Estimated by a model fitted to DFT

Task: estimate the estimated r²SCAN+rVV10 result for Al (100) [Fm-3m]/TiO2 (112) [I4_1/amd] (remark: this method failed a lab check: work of separation).
Answer: work of separation 1.13 J/m²

Task: estimate the estimated r²SCAN+rVV10 result for TiSe2 (0001) [P-3m1]/FeAs2 (101) [Pnnm] (remark: this method failed a lab check: work of separation).
Answer: work of separation 0.8 J/m²

Q: What does estimated r²SCAN+rVV10 give for MgCu2 (100) [Fd-3m]/Tb (10-10) [P6_3/mmc]?
A: The work of separation is 2.69 J/m².

Task: estimate the estimated r²SCAN+rVV10 result for TmTl (111) [Pm-3m]/Na (111) [Im-3m].
Answer: work of separation 1.14 J/m²

Q: What does estimated r²SCAN+rVV10 give for Yb (100) [Fm-3m]/Zr3Ge (100) [P4_2/n]?
A: The work of separation is 2.02 J/m².

Task: estimate the estimated r²SCAN+rVV10 result for WN (10-10) [P-6m2]/BAs (111)B [F-43m] (remark: this method failed a lab check: work of separation).
Answer: work of separation 1.06 J/m²

Task: estimate the estimated r²SCAN+rVV10 result for Ta4AlC3 (0001) [P6_3/mmc]/LaS (100) [Fm-3m].
Answer: work of separation 1.91 J/m²

Task: estimate the estimated r²SCAN+rVV10 result for W (110) [Im-3m]/GeF2 (101) [P2_12_12_1] (remark: this method failed a lab check: work of separation).
Answer: work of separation 1.26 J/m²